Values estimated by a neural network for known or invented materials (not first-principles results).

ML PtSe2/In(101) interface by ML-r2SCAN+rVV10 → work of adhesion W_adh for rigid separation 0.56 J/m²
ML α-In2Se3 (tetrahedral In down)/Au(110) interface by ML-r2SCAN+rVV10 → work of adhesion W_adh for rigid separation 0.63 J/m²
ML SnS/TaN(110) interface by ML-r2SCAN+rVV10 → work of adhesion W_adh for rigid separation 3.93 J/m²
ML ZrNCl/Pb(111) interface by ML-r2SCAN+rVV10 → work of adhesion W_adh for rigid separation 0.33 J/m²
ML HfSe2/ZrSiS interface by ML-r2SCAN+rVV10 → work of adhesion W_adh for rigid separation 0.27 J/m²
ML Sb2Te3/Fe(100) interface by ML-r2SCAN+rVV10 → work of adhesion W_adh for rigid separation 2.72 J/m²
ML ZrNCl/Re(0001) interface by ML-r2SCAN+rVV10 → work of adhesion W_adh for rigid separation 0.45 J/m²
monolayer InSe on RuAl(110) by ML-r2SCAN+rVV10 → work of adhesion W_adh for rigid separation 2.50 J/m²
ML phosphorene/AuIn2(111) interface by ML-r2SCAN+rVV10 → work of adhesion W_adh for rigid separation 0.59 J/m²
ML MoS2/Sb(0001) interface by ML-r2SCAN+rVV10 → work of adhesion W_adh for rigid separation 0.26 J/m²
ML GaS/Sn(100) interface by ML-r2SCAN+rVV10 → work of adhesion W_adh for rigid separation 0.30 J/m²
ML InSe/In(001) interface by ML-r2SCAN+rVV10 → work of adhesion W_adh for rigid separation 0.32 J/m²